Learned estimates of DFT results for real and hypothetical materials (not first-principles results)

With ML-r2SCAN, we obtain for a film of crystalline Hf3Nb on a-Al2O3 (remark: a learned potential made the glass) a work of separation with slabs frozen at the interface geometry of 4.08 J m-2.
Calculations on a film of Cd3Pb on a-HfO2 with ML-r2SCAN (remark: a learned potential made the glass) yield a work of separation with slabs frozen at the interface geometry of 0.44 J m-2.
With ML-r2SCAN, we obtain for a film of IrSi on a-HfO2, with 2 O/nm² at the interface (remark: a learned potential made the glass) a work of separation with slabs frozen at the interface geometry of 2.92 J m-2.
With ML-r2SCAN, we obtain for a film of BaNi on a-HfSiO4 (remark: a learned potential made the glass) a work of separation with slabs frozen at the interface geometry of 2.03 J m-2.
Calculations on a film of Sb3Ba on a-ZrO2 with ML-r2SCAN (remark: a learned potential made the glass) yield a work of separation with slabs frozen at the interface geometry of 1.19 J m-2.
With ML-r2SCAN, we obtain for a film of crystalline Nb3RuN4 on a-SiO2 (remark: a learned potential made the glass) a work of separation with slabs frozen at the interface geometry of 0.79 J m-2.
With ML-r2SCAN, we obtain for a film of BaMn on a-Al2O3 (remark: a learned potential made the glass) a work of separation with slabs frozen at the interface geometry of 2.10 J m-2.
Calculations on a film of crystalline Nb3MoN4 on a-SiO2 with ML-r2SCAN (remark: a learned potential made the glass) yield a work of separation with slabs frozen at the interface geometry of 0.92 J m-2.
Calculations on a film of MoSi on a-HfO2, with 7 O/nm² at the interface with ML-r2SCAN (remark: a learned potential made the glass) yield a work of separation with slabs frozen at the interface geometry of 2.66 J m-2.
Calculations on a film of crystalline HfTiC2 on a-SiO2 with ML-r2SCAN (remark: a learned potential made the glass) yield a work of separation with slabs frozen at the interface geometry of 0.96 J m-2.
With ML-r2SCAN, we obtain for crystalline Mo3Pb on amorphous HfO2 with 2 O/nm² between them (remark: a learned potential made the glass) a work of separation with slabs frozen at the interface geometry of 2.13 J m-2.
Calculations on crystalline Hf3Au on amorphous HfO2 with ML-r2SCAN (remark: a learned potential made the glass) yield a work of separation with slabs frozen at the interface geometry of 3.88 J m-2.
Calculations on a film of WV on a-Al2O3 with ML-r2SCAN (remark: a learned potential made the glass) yield a work of separation with slabs frozen at the interface geometry of 2.79 J m-2.
With ML-r2SCAN, we obtain for a film of crystalline Pb3Ag on a-Al2O3, with 4.5 O/nm² at the interface (remark: a learned potential made the glass) a work of separation with slabs frozen at the interface geometry of 2.12 J m-2.
Calculations on a film of LaSi on a-HfSiO4 with ML-r2SCAN (remark: a learned potential made the glass) yield a work of separation with slabs frozen at the interface geometry of 2.11 J m-2.
With ML-r2SCAN, we obtain for Al3Ni on amorphous Al2O3 (remark: a learned potential made the glass) a work of separation with slabs frozen at the interface geometry of 1.49 J m-2.
Calculations on a film of largely disordered IrLu on a-Al2O3 with ML-r2SCAN (remark: a learned potential made the glass) yield a work of separation with slabs frozen at the interface geometry of 4.15 J m-2.
With ML-r2SCAN, we obtain for a film of crystalline Ti3Zn on a-Al2O3, with 4.5 O/nm² at the interface (remark: a learned potential made the glass) a work of separation with slabs frozen at the interface geometry of 2.90 J m-2.
With ML-r2SCAN, we obtain for a film of Sc3Nb on a-HfSiO4 (remark: a learned potential made the glass) a work of separation with slabs frozen at the interface geometry of 3.52 J m-2.
Calculations on crystalline Ru3Al on amorphous HfSiO4 with 4.5 O/nm² between them with ML-r2SCAN (remark: a learned potential made the glass) yield a work of separation with slabs frozen at the interface geometry of 1.32 J m-2.
With ML-r2SCAN, we obtain for a film of Re3Ru on a-ZrO2 (remark: a learned potential made the glass) a work of separation with slabs frozen at the interface geometry of 2.56 J m-2.
Calculations on SrTl on amorphous HfO2 with 2 O/nm² between them with ML-r2SCAN (remark: a learned potential made the glass) yield a work of separation with slabs frozen at the interface geometry of 2.64 J m-2.
With ML-r2SCAN, we obtain for Ru3Tc on amorphous HfO2 (remark: a learned potential made the glass) a work of separation with slabs frozen at the interface geometry of 2.14 J m-2.
With ML-r2SCAN, we obtain for a film of crystalline HfN on a-ZrO2, with 4.5 O/nm² at the interface (remark: a learned potential made the glass) a work of separation with slabs frozen at the interface geometry of 5.53 J m-2.
Calculations on a film of Mg3Ag on a-Al2O3 with ML-r2SCAN (remark: a learned potential made the glass) yield a work of separation with slabs frozen at the interface geometry of 1.63 J m-2.
Calculations on a film of Ga3In on a-HfSiO4 with ML-r2SCAN (remark: a learned potential made the glass) yield a work of separation with slabs frozen at the interface geometry of 0.37 J m-2.
With ML-r2SCAN, we obtain for largely disordered Sc3Ni on amorphous ZrO2 with 4.5 O/nm² between them (remark: a learned potential made the glass) a work of separation with slabs frozen at the interface geometry of 4.64 J m-2.
With ML-r2SCAN, we obtain for a film of crystalline W3Sc on a-ZrO2 (remark: a learned potential made the glass) a work of separation with slabs frozen at the interface geometry of 4.13 J m-2.
With ML-r2SCAN, we obtain for crystalline Pt3Mo on amorphous ZrO2 (remark: a learned potential made the glass) a work of separation with slabs frozen at the interface geometry of 2.38 J m-2.
Calculations on a film of PdTi on a-Al2O3 with ML-r2SCAN (remark: a learned potential made the glass) yield a work of separation with slabs frozen at the interface geometry of 2.48 J m-2.
Calculations on a film of Al3Cr on a-HfO2 with ML-r2SCAN (remark: a learned potential made the glass) yield a work of separation with slabs frozen at the interface geometry of 1.81 J m-2.
Calculations on a film of largely disordered CdHf on a-ZrO2 with ML-r2SCAN (remark: a learned potential made the glass) yield a work of separation with slabs frozen at the interface geometry of 3.33 J m-2.